ML estimates for real and hypothetical materials (not simulated directly).

ML-r2SCAN+rVV10 predicts that amorphous Hf86Ni14 oxide (remark: a learned potential made the glass) has a density of 9.3 g/cm³.

ML-r2SCAN+rVV10 gives amorphous In–Se (6 at.% In and 94 at.% Se) (remark: a learned potential made the glass) a density of 4.4 g/cm³.

ML-r2SCAN+rVV10 predicts that amorphous Si11S70Te19 (remark: a learned potential made the glass) has a density of 2.9 g/cm³.

ML-r2SCAN+rVV10 predicts that amorphous HfAlYOx (Hf:Al:Y = 68:27:5) (remark: a learned potential made the glass) has a density of 8.0 g/cm³.

ML-r2SCAN+rVV10 gives amorphous ZrSiLaOx (Zr:Si:La = 53:34:13) (remark: a learned potential made the glass) a density of 4.6 g/cm³.

ML-r2SCAN+rVV10 gives amorphous Si59Zr26Nb15 oxide (remark: a learned potential made the glass) a density of 3.3 g/cm³.

ML-r2SCAN+rVV10 gives amorphous Si68P20Al12 oxide (remark: a learned potential made the glass) a density of 2.3 g/cm³.

ML-r2SCAN+rVV10 predicts that amorphous Si–As–Se (28 at.% Si, 31 at.% As and 41 at.% Se) (remark: a learned potential made the glass) has a density of 3.7 g/cm³.

ML-r2SCAN predicts that amorphous Ni72Pt11B17 (remark: a learned potential made the glass) has a density of 10.5 g/cm³.

ML-r2SCAN+rVV10 gives amorphous AlTiSiOx (Al:Ti:Si = 54:24:22) (remark: a learned potential made the glass) a density of 3.1 g/cm³.

ML-r2SCAN+rVV10 predicts that amorphous Co53La33Al14 oxide (remark: a learned potential made the glass) has a density of 5.6 g/cm³.

ML-r2SCAN+rVV10 gives amorphous Cr60Zn40 oxide (remark: a learned potential made the glass) a density of 4.7 g/cm³.

ML-r2SCAN+rVV10 gives amorphous SnNaGaOx (Sn:Na:Ga = 44:40:16) (remark: a learned potential made the glass) a density of 5.1 g/cm³.

ML-r2SCAN+rVV10 predicts that amorphous TaMgHfOx (Ta:Mg:Hf = 44:28:28) (remark: a learned potential made the glass) has a density of 7.6 g/cm³.

ML-r2SCAN+rVV10 gives amorphous In45Sn37Al18 oxide (remark: a learned potential made the glass) a density of 6.3 g/cm³.

ML-r2SCAN+rVV10 predicts that amorphous SiSrBOx (Si:Sr:B = 56:31:13) (remark: a learned potential made the glass) has a density of 3.1 g/cm³.

ML-r2SCAN+rVV10 predicts that amorphous TaTiOx (Ta:Ti = 85:15) (remark: a learned potential made the glass) has a density of 7.1 g/cm³.

ML-r2SCAN+rVV10 predicts that amorphous SiLaGeOx (Si:La:Ge = 71:15:14) (remark: a learned potential made the glass) has a density of 3.1 g/cm³.

ML-r2SCAN gives amorphous Fe79B15P6 (remark: a learned potential made the glass) a density of 7.2 g/cm³.

ML-r2SCAN+rVV10 predicts that amorphous LaNbTiOx (La:Nb:Ti = 48:44:8) (remark: a learned potential made the glass) has a density of 5.4 g/cm³.

ML-r2SCAN+rVV10 gives amorphous LaZrSiYOx (La:Zr:Si:Y = 37:27:25:11) (remark: a learned potential made the glass) a density of 5.1 g/cm³.

ML-r2SCAN+rVV10 gives amorphous Se69Bi16Ge9Zr6 oxide (remark: a learned potential made the glass) a density of 4.9 g/cm³.

ML-r2SCAN+rVV10 gives amorphous Si78Nb14Ge8 oxide (remark: a learned potential made the glass) a density of 2.6 g/cm³.

ML-r2SCAN+rVV10 gives amorphous InGeGaOx (In:Ge:Ga = 54:25:21) (remark: a learned potential made the glass) a density of 6.0 g/cm³.

ML-r2SCAN+rVV10 gives amorphous MgHfOx (Mg:Hf = 56:44) (remark: a learned potential made the glass) a density of 6.6 g/cm³.

ML-r2SCAN+rVV10 predicts that amorphous TaTiGeHfOx (Ta:Ti:Ge:Hf = 74:12:8:6) (remark: a learned potential made the glass) has a density of 7.0 g/cm³.

ML-r2SCAN+rVV10 predicts that amorphous SiAlBOx (Si:Al:B = 54:42:4) (remark: a learned potential made the glass) has a density of 2.5 g/cm³.

ML-r2SCAN+rVV10 predicts that amorphous Ga–Ge–As–S (57 at.% Ga, 6 at.% Ge, 34 at.% As and 3 at.% S) (remark: a learned potential made the glass) has a density of 5.2 g/cm³.

ML-r2SCAN+rVV10 gives amorphous Zr-Lu-Y-Al-O-N (cation ratio Zr:Lu:Y:Al = 63:16:14:7, N/(N+O) = 0.43) (remark: a learned potential made the glass) a density of 6.0 g/cm³.

ML-r2SCAN gives Au–Zr–Co glass (44 at.% Au, 37 at.% Zr and 19 at.% Co) (remark: a learned potential made the glass) a density of 11.9 g/cm³.

ML-r2SCAN+rVV10 predicts that amorphous Ge–Se–S (31 at.% Ge, 58 at.% Se and 11 at.% S) (remark: a learned potential made the glass) has a density of 3.9 g/cm³.

ML-r2SCAN+rVV10 gives amorphous Hf-Si-O-N (cation ratio Hf:Si = 69:31, N/(N+O) = 0.16) (remark: a learned potential made the glass) a density of 7.5 g/cm³.